Surrogate-model predictions

At the ML-estimated HSE06 level, the nearest-neighbour configuration of the Mn interstitial and Ge on the Ti sublattice in anatase (TiO2) (remark: shallow levels aren't counted) shows a +2/+1 level relative to the VBM of 2.84 eV.
According to ML-estimated HSE06, a nearest-neighbor pair of a Na_Ga substitution and a magnesium atom occupying a gallium site in beta-Ga2O3 (remark: shallow levels aren't counted) has a ε(-1/-2) − E_V of 1.65 eV.
According to ML-HSE06, Ca substituting for Ga next to Mg on the Ga site in zinc-blende GaAs has a binding energy (positive if they attract) (Fermi level at the valence band's top) of 0.06 eV.
According to ML-predicted HSE06, a single Li atom replacing Hf in the first coordination shell of the Al_Zr substitutional defect in Hf0.5Zr0.5O2 in hafnia's polar orthorhombic form, with Hf and Zr in alternate (001) planes (remark: shallow levels aren't counted) has a ε(-1/-2) above the valence band maximum of 1.47 eV.
At the estimated HSE06 level, Ag on Hf's site next to C on O's site in monoclinic HfO2 shows a binding energy (positive if they attract) (Ag_Hf(-3) + C_O(+3) → Ag_Hf–C_O(0)) of 3.62 eV.
At the surrogate HSE06 level, the Be_i-Cu_i pair in zinc-blende SiGe (an ordered alloy) shows a pair binding energy for a Fermi level at the valence band's top of -0.2 eV.
According to ML-HSE06 hybrid DFT, interstitial vanadium diffusion in GeO$_{2}$ in P4$_{2}$/mnm, tetragonal (rutile, q=+2) has a migration barrier of 1.17 eV.
At the ML-predicted HSE06 level, N substituting for Se as a nearest neighbour of Ge substituting for Zn in zinc-blende ZnSe (remark: shallow levels aren't counted) shows a transition level above valence band (+1/-1) of 1.85 eV.
At the ML-HSE06 level, a Se_O substitution beside Br on the O site in alpha-Al2O3 in R-3c shows a pair binding energy (Br_O(+1) + Se_O(+3) → Br_O–Se_O(+4)) of -0.4 eV.
At the ML-HSE06 level, As on the Zn sublattice directly beside an interstitial Na atom in wurtzite ZnO shows a reaction energy gain for As_Zn(+1) + Na_i(+1) → As_Zn–Na_i(+2) of -0.4 eV.
According to ML-HSE06, a complex of interstitial H and a single Mn interstitial at nearest-neighbour separation in CaF2 in Fm-3m (remark: shallow levels aren't counted) has a thermodynamic charge transition level (+4/+3) from the valence band of 2.11 eV.
According to ML-predicted HSE06, the first-neighbour pair formed by a single N interstitial and B on the Ga sublattice in zinc-blende GaSb has a binding energy (positive if they attract) (B_Ga(0) + N_i(-1) → B_Ga–N_i(-1)) of 0.55 eV.
At the ML-HSE06 level, the nearest-neighbour configuration of In on the Zr sublattice and the N-on-O substitution in baddeleyite (ZrO2) shows a binding energy when E_F lies at the conduction band's bottom of -0.17 eV.
According to ML-predicted HSE06, Zn on C's site next to interstitial H in 4H-SiC has a binding energy of the pair in charge state +1 of 1.44 eV.
At the estimated HSE06 level, a B atom occupying a Sc site paired with an extra, interstitial K atom in cubic Sc2O3 in Ia-3 (remark: shallow levels aren't counted) shows a charge transition level (+2/+1) below the conduction band minimum of 5.11 eV.
According to surrogate HSE06, Al on In's site next to interstitial H in CuAu-I ordered InGaAs2 in P-4m2 (an ordered alloy) has a binding energy (positive if they attract) (Fermi level at the conduction band's bottom) of 0.07 eV.
At the ML-predicted HSE06 level, a nearest-neighbor pair of Sb replacing a Hf atom and N on the O site in hafnon, HfSiO4 shows a Fermi-level-dependent binding energy at the conduction band's bottom of -0.63 eV.
According to ML-estimated HSE06, the O_N-Cu_i complex in h-BN in P63/mmc (remark: shallow levels aren't counted) has a ε(+2/+1) above the valence band maximum of 1.97 eV.
At the estimated r2SCAN level, W(i) with charge +3 in YF3 (orthorhombic) shows a long-range migration barrier of 2.14 eV.
At the surrogate HSE06 level, Ca on Ga's site next to interstitial N in wurtzite GaN (remark: shallow levels aren't counted) shows a charge transition level (0/-1) below the conduction band minimum of 0.72 eV.
At the estimated HSE06 level, Zn on Al's site next to Zn on Al's site in wurtzite AlN shows a binding energy associated with Zn_Al(-1) + Zn_Al(-1) → Zn_Al–Zn_Al(-2) of -0.6 eV.
At the estimated HSE06 level, substitutional Ga on the In site and a single Ca atom replacing In on neighbouring sites in bixbyite In2O3 in Ia-3 shows an equilibrium binding energy at the host's own trapped hole's level of 0.3 eV.
At the surrogate HSE06 level, a nearest-neighbor pair of interstitial Li and interstitial F in α-quartz SiO2 shows a binding energy (positive if they attract) (F_i(-1) + Li_i(+1) → F_i–Li_i(0)) of 1.49 eV.
At the ML-estimated HSE06 level, interstitial Cl next to interstitial Li in diamond cubic Si in Fd-3m shows a complex binding energy with E_F at the conduction band's bottom of 0.68 eV.